In2NbRh2 (space group Cmmm) was studied in ML-r2SCAN, where its real part of the relative permittivity at 633 nm equals 2.
Sr2Th2In2Ni5Ru3 (space group P3m1, #156) was studied in ML-r2SCAN, where its elastic tensor component C13 equals 50 GPa.
K2Mn2Sn3Cl13 (space group P-3m1) was studied in ML-r2SCAN+U, where its in-plane (ab) electron effective mass equals 0.8 m_0.
A H interstitial defect (H_i) in high-temperature monoclinic bismuth phosphate (defect formation energy minimized over growth conditions) was studied in ML-r2SCAN with HSE06 band edges (remark: further charges may be stable), where its charge-state +1 formation energy (EF at the VB maximum) equals -1.8 eV.